At the ML-r2SCAN+rVV10 level, amorphous (Ti$_{0.5}$Si$_{0.5}$)O$_{2}$ (remark: a learned potential made the glass) shows a Young's modulus of 74 GPa.